Estimated by a model fitted to DFT

fcc Co (100) on a Pd$_2$Ge (11-21) substrate was studied in ML-estimated r2SCAN+rVV10, where its work of separation equals 3.5 J/m².

Pnma ZrGe(001) on P63mc GaN(10-10) was studied in ML-estimated r2SCAN+rVV10 (remark: this method failed a lab check: work of separation), where its work of separation equals 1.8 J/m².

Within ML-estimated r2SCAN+rVV10, Na$_3$P (0001) on a BaMg$_2$Bi$_2$ (0001) substrate is found to have a work of separation of 1.3 J/m².

NdSe (100) on an YMg (100) substrate was studied in ML-estimated r2SCAN+rVV10, where its work of separation equals 1.3 J/m².

Within ML-estimated r2SCAN+rVV10, Pm-3m VTc(110) on P-3m1 Cs2PtC2(10-10) (remark: this method failed a lab check: work of separation) is found to have a work of separation of 0.7 J/m².

Ti$_6$Ge$_5$ (011) on a SnSe (100) [Pnma] substrate was studied in ML-estimated r2SCAN+rVV10 (remark: this method failed a lab check: work of separation), where its work of separation equals 1.8 J/m².

Within ML-estimated r2SCAN+rVV10, V$_3$B$_4$ (001) on a BaS (100) substrate (remark: this method failed a lab check: work of separation) is found to have a work of separation of 1.3 J/m².

Within ML-estimated r2SCAN+rVV10, TiNiSn (110) on a SiC (111)B [F-43m] substrate is found to have a work of separation of 3.4 J/m².

Mo-ended SrMoO$_3$ (001) with a Pb (001) overlayer was studied in ML-estimated r2SCAN+rVV10 (remark: this method has passed no lab check, and failed one on pairs that react), where its work of separation equals 0.9 J/m².

V (111) on a Nb$_3$Sn (111) substrate was studied in ML-estimated r2SCAN+rVV10, where its work of separation equals 5 J/m².

Within ML-estimated r2SCAN+rVV10, Ta$_2$Si (112) with a Hf (0001) overlayer (remark: this method has passed no lab check, and failed one on pairs that react) is found to have a work of separation of 4.3 J/m².

Within ML-estimated r2SCAN+rVV10, Ba(110) on ZnWO4(010) (wolframite structure) (remark: this method failed a lab check: a work of adhesion's change between two substrates) is found to have a work of separation of 1.5 J/m².

Within ML-estimated r2SCAN+rVV10, P21/c Ca3WO6(010) on P-62m CaP(10-10) is found to have a work of separation of 2.1 J/m².

Within ML-estimated r2SCAN+rVV10, TiW (110) [bcc (110)] on a NbB (001) substrate is found to have a work of separation of 4.8 J/m².

Within ML-estimated r2SCAN+rVV10, Th (100) on a SiTe$_2$ (10-10) substrate is found to have a work of separation of 2.7 J/m².

Within ML-estimated r2SCAN+rVV10, Pd$_4$Se (001) on a PdCu$_3$ (110) substrate is found to have a work of separation of 3.5 J/m².